Predictions of a model fitted to DFT for possibly hypothetical materials.

crystal	space group	method	K [GPa]
Bi2W3O12	P21/c	ML-r2SCAN	63
Pd6Bi2As	P-62m	ML-r2SCAN	129